Learned estimates of DFT results for real and hypothetical materials (not calculations):

ML-r2SCAN meta-GGA gives the vanadium–gallium anti-site defect pair in V$_{5}$GaSi$_{2}$ [P$\bar{1}$] (charge: 0) a formation energy of a close antisite pair of 1.3 eV. ML-r2SCAN meta-GGA gives Zn3RuO4 [I4/mmm] a plasma frequency ω$_{p}$ of 2.0 eV. ML-r2SCAN+rVV10 gives glassy ZnO–Ga$_{2}$O$_{3}$–SnO$_{2}$ (58.1 mol% ZnO, 29 mol% Ga$_{2}$O$_{3}$, 12.9 mol% SnO$_{2}$) (remark: a learned potential made the glass) a formation energy of -1.8 eV atom⁻¹. ML-r2SCAN meta-GGA predicts that a (111) slab of Al$_{3}$V$_{4}$Au [Pmma] has a work function Φ of 4.2 eV. ML-r2SCAN meta-GGA predicts that CaRhPdN$_{2}$ [I$\bar{4}$m2] has a formation enthalpy of -0.3 eV atom⁻¹. ML-r2SCAN+U, with HSE06's ε∞ predicts that Li$_{2}$NiMn$_{2}$AlO$_{8}$ [P2$_{1}$] has a low-frequency dielectric constant of 11. ML-r2SCAN+rVV10 predicts that a (14$\bar{5}$0) slab of LiGa [R$\bar{3}$] has a surface formation energy of 0.9 J/m2. ML-r2SCAN meta-GGA predicts that a (010) slab of VGa$_{2}$Pt$_{3}$SnGeBi [C222$_{1}$] has a surface formation energy of 1.0 J/m2. ML-r2SCAN+rVV10 gives SrPtSi$_{2}$ [Cmcm] a predicted E$_{g}$ of 0.0 eV. ML-r2SCAN meta-GGA gives MgSrSi$_{2}$N$_{4}$ [C2/c] a predicted E$_{g}$ of 3.6 eV. ML-r2SCAN meta-GGA gives the (010) surface of Hf3Ti2In [Cmmm] a work function Φ of 4.1 eV. ML-r2SCAN+rVV10 predicts that La$_{2}$SnBr$_{8}$ [C2/m] has a formation enthalpy of -1.8 eV atom⁻¹. ML-r2SCAN meta-GGA predicts that LiCu$_{15}$Mo$_{8}$O$_{32}$ [C2] has a conduction-band effective mass of 7 mₑ. ML-r2SCAN+rVV10 predicts that Cs2GeP2 [Ibam] has a modulus of elasticity in shear of 8 GPa. ML-HSE06 hybrid DFT gives an interstitial hydrogen atom in AgCd$_{2}$AlO$_{4}$ [I$\bar{4}$2m] (remark: further charges may be stable) a (+/0) thermodynamic transition level above the valence band edge of 1.4 eV. ML-r2SCAN meta-GGA predicts that Mn$_{2}$ZrGa$_{2}$N$_{2}$ [R$\bar{3}$m] has a predicted E$_{g}$ of 0.0 eV. ML-r2SCAN+rVV10 predicts that a (010) slab of TiSnSe$_{4}$ [Cmc2$_{1}$] has an E$_{vac}$ − E$_{VBM}$ of 5.3 eV. ML-r2SCAN meta-GGA gives TaLi$_{5}$Ga$_{2}$ [P4$_{2}$/mcm] a bulk modulus B of 43 GPa. ML-r2SCAN+rVV10 predicts that a (221) slab of Mg$_{2}$HfS$_{4}$ [Cmmm] has a surface formation energy of 0.6 J/m2. ML-HSE06 with spin–orbit coupling gives the junction between Al$_{0.5}$Ga$_{0.5}$P$_{0.6875}$Sb$_{0.3125}$ and Al$_{0.625}$Ga$_{0.375}$As, pseudomorphic on GaAs(001) (remark: this method failed a lab check) a valence-band edge of Al$_{0.5}$Ga$_{0.5}$P$_{0.6875}$Sb$_{0.3125}$ above that of Al$_{0.625}$Ga$_{0.375}$As of 0.3 eV. ML-r2SCAN meta-GGA predicts that a (001) slab of KCu$_{3}$TiSe$_{2}$ [P4/nmm] has a surface formation energy of 0.2 J/m2. ML-r2SCAN with hybrid band edges predicts that Hf$_{2}$Sc$_{2}$O$_{7}$ on an InGaSb$_{2}$ substrate (remark: a learned potential made the glass; this method failed a lab check) has a conduction band offset (barrier for electrons) of 3.0 eV. ML-r2SCAN meta-GGA predicts that a (110) slab of MgAl$_{2}$GeN$_{4}$ [Pmc2$_{1}$] has a surface formation energy of 2.1 J/m2. ML-r2SCAN+rVV10 predicts that I4/mcm Cr5B3(001) on P63/mmc TiSe(10-10) (remark: this method failed a lab check) has a separation work of 3.2 J/m2. ML-r2SCAN meta-GGA predicts that IrLu/HfSiO$_{4}$, with 4.5 O/nm² at the interface (remark: a learned potential made the glass) has a work per unit area to separate the interface without relaxation of 2.7 J/m2. ML-r2SCAN meta-GGA predicts that crystalline Ta3MoN4 on amorphous HfO2 (remark: a learned potential made the glass; this method failed a lab check) has a metal gate effective work function of 4.8 eV. ML-r2SCAN+rVV10 gives SrYScO$_{4}$ [Pnma] a bulk modulus B of 144 GPa. ML-HSE06 hybrid DFT gives a (11$\bar{2}$2) slab of AgIn$_{8}$Al$_{7}$O$_{24}$ [P$\bar{6}$m2] (from the bulk band edges) an E$_{vac}$ − E$_{VBM}$ of 7.4 eV. ML-r2SCAN meta-GGA predicts that Ag3VTe4 [P-43m] has a formation enthalpy of -0.2 eV atom⁻¹. ML-HSE06 with spin–orbit coupling predicts that Hg0.5Cd0.5Te/CdSe0.3125Te0.6875 on In0.8125Al0.1875Sb(001) (remark: this method failed a lab check) has a valence-band edge of Hg$_{0.5}$Cd$_{0.5}$Te above that of CdSe$_{0.3125}$Te$_{0.6875}$ of 0.3 eV. ML-r2SCAN+rVV10 predicts that amorphous Hf52La38Sr10 oxide (remark: a learned potential made the glass) has a material density of 7.6 g/cm³. ML-r2SCAN+rVV10 predicts that amorphous Ge45As35Se20 (remark: a learned potential made the glass) has a formation energy of 0.0 eV atom⁻¹.